Surrogate-model predictions

When a C substitutional on N next to a Ca substitutional on Ga in α-GaN is calculated with ML-HSE06 (remark: shallow levels aren't counted), the trap depth E_c − E_t (-1/0) is 2.36 eV.
When a Be substitutional on Si next to a S substitutional on Si in 4H-SiC is calculated with ML-predicted HSE06 (remark: shallow levels aren't counted), the trap depth E_c − E_t (0/+1) is 2.89 eV.
We ran ML-HSE06 on C on Al's site next to interstitial Be in alpha-Al2O3 [R-3c] (remark: shallow levels aren't counted) and found that its trap depth E_c − E_t (-3/-2) is 1.43 eV.